SrNb(PO4)2 [C2/c] / ML-r²SCAN shifted to the HSE06 gap / limiting efficiency of a 0.5-micrometre-thick solar cell based on the direct absorption spectrum 4.6 %
silicon(110) covered by Hf5Si3, with interfacial Al / ML-r²SCAN with HSE06 band edges (remark: this method failed a lab check) / p-type barrier height 0.73 eV
MgRh6Sb4 [P-6m2] / ML-r2SCAN / unscreened Drude plasma energy 2.94 eV
titanium disilicide (001) [Fddd]/LSO(10-1) / ML-r²SCAN+rVV10 with HSE06 band edges (remark: this method failed a lab check) / p-type barrier height 4.66 eV
Ac3La4Si8Ge4 [I212121] / ML-r2SCAN / lowest of the three principal unscreened plasma energies 2.07 eV
Hf3Zn3Fe2CuPt3 [Pmmm] / ML-r2SCAN / log-log slope of magnetic moment versus volume 1.63
Sc4Al2Ga5Ni2Ir [Pmm2] / ML-r2SCAN / Poisson ratio (ν) 0.265
LaAlN2 [P212121] / ML-r2SCAN / energy separation between the two lowest conduction bands 0.03 eV
HfZr5Ti2 [Pbam] / ML-r2SCAN / volume-specific absorption cross-section σ_abs/V of a small sphere in H₂O (400–700 nm) 14.4 μm²/μm³
RbICl4 [C2/c] / ML-r²SCAN + spin-orbit coupling / valence-band spin splitting 0.00 meV
Ca3La4MnSb4O4 [P1] / ML-r2SCAN / Debye temperature (Θ_D) 278 K
germylene [P63/mmc] / ML-r2SCAN / estimated smallest direct gap 2.58 eV